Estimates for ideal, clean interfaces

| Formula | Theory | Remark | Result |
|---|---|---|---|
| cubic ZrRu(100)/cubic TaN(100) | ML-r2SCAN+rVV10 | - | separation work 5.2 J m-2 |
| CuAu(101) on Ti-ended Ti2AlN(0001) (211 MAX structure) | ML-r2SCAN+rVV10 | this method has passed no lab check, and failed one on pairs that react | ideal work of separation (W$_{sep}$) 4.33 J m-2 |
| Fm-3m TiN(100) on Fm-3m Na2Te(110) | ML-r2SCAN+rVV10 | this method failed a lab check: work of separation | separation work 0.43 J m-2 |
| orthorhombic Ba$_2$ZnBi$_2$(010)/cubic K$_3$OI(110) | ML-r2SCAN+rVV10 | - | separation work 0.35 J m-2 |